SrYO$_2$Br (#63)
functional: ML-r2SCAN
phonon cut-off frequency ν$_{max}$: 594 cm⁻¹